Approximate values: calculated results with some random noise added.

For Hf migration by the interstitial mechanism in ZrSiO4 (I41/amd, zircon-type, charge +4), the upper limit of the migration energy for three-dimensional diffusion at the approximate r²SCAN level of theory is about 1.96 eV.
Our approximate HSE estimate of the association energy (energy cost of separating the pair) for (P_{Si}-H_{i})′′ from P_{Si}′ + H_{i}′ for P on Si's site next to interstitial H in beta-Si3N4 (P63/m) is about 1.1 eV.
The approximate r2SCAN with HSE06 band edges p-SBH for Li on top of BP(001) (remark: this method failed a lab check: a barrier's change between two contacts on one III–V crystal; this method failed a lab check: a barrier's change between two nitrides or other such compounds on Si or Ge) is about 1.47 eV.
Property: segregation energy at the most favourable site; system: the Mo host with P solute at T = 600 K; approximate r²SCAN value: -2.82 eV.
Our approximate r²SCAN estimate of the impurity-vacancy binding energy (positive for attraction) for Ge migration by the vacancy mechanism in Au (Fm-3m, fcc, on Au's site, paired with a vacancy of Au) is about 0.15 eV.
